Properties predicted by machine learning for materials that may not exist (not simulated directly).

Formula & Space group & Method & Energy of the lowest non-ferromagnetic order relative to the ferromagnetic state [meV per magnetic atom] \\
\hline
Mg$_{8}$Zn$_{3}$ReTe$_{12}$ & P2$_{1}$2$_{1}$2, no. 18 & ML-r2SCAN+rVV10 & -9 \\
BiMnO4 & I41md & ML-r2SCAN+U & 6 \\
GdCuBr & P-3m1 & ML-r2SCAN+rVV10 & -12 \\
GeOsSiO6 & P42nm & ML-r2SCAN & -33 \\
Sc$_{6}$Co$_{2}$Ru & Immm, no. 71 & ML-r2SCAN & -2 \\
Fe$_{2}$Ta$_{4}$O$_{13}$ & C2/c, no. 15 & ML-r2SCAN & -113 \\
Gd$_{3}$YO$_{6}$ & P-1, no. 2 & ML-r2SCAN & -3 \\
Cd$_{2}$Zn$_{5}$CoSnSe$_{9}$ & Cm, no. 8 & ML-r2SCAN & -20 \\
Rh2Ir2O7 & Fd-3m & ML-r2SCAN & 4 \\
CrGa$_{3}$ & P4/nmm, no. 129 & ML-r2SCAN & -101 \\
N$_{3}$MnRh$_{4}$ & Im-3m, no. 229 & ML-r2SCAN & -21 \\
Cu3SrGe2O8 & P43212 & ML-r2SCAN+U & -8 \\